Estimates from a network trained on simulations for known or invented materials (not simulated directly).

Crystal; Symmetry; System; Functional; Remark; IP [eV]
CuLuSrS3(001) slab; Cmcm; from the bulk band edges; ML-r2SCAN; -; 4.8
TbCl2F(11-1) slab; C2/c; from the bulk band edges; ML-r2SCAN; 4f levels left out; 8.4
BPSeS2(1-10) slab; P-1; from the bulk band edges; ML-HSE06; -; 6.3
Cu8Nd16SiGe7O48(010) slab; Pnma; from the bulk band edges; ML-HSE06; 4f levels left out; 6.5
UTe4Br5(120) slab; P-1; from the bulk band edges; ML-r2SCAN+rVV10; -; 6.0
TaAg3S4(010) slab; Pmn21; from the bulk band edges; ML-r2SCAN; -; 6.0
CoFeTaHfAs2(010) slab; Pmn21; from the bulk band edges; ML-r2SCAN; -; 4.4
US4H2(100) slab; Cmce; from the bulk band edges; ML-r2SCAN+rVV10; -; 5.7
ZrTiO4; C2/c; (010) surface, from the bulk band edges; ML-HSE06; -; 8.8
ScAlB2O6(10-11) slab; R-3; from the bulk band edges; ML-HSE06; -; 9.2
BeCd4Se5(11-20) slab; R3m; from the bulk band edges; ML-r2SCAN+rVV10; -; 5.9
YSiCN(11-20) slab; P3m1; from the bulk band edges; ML-r2SCAN; -; 3.8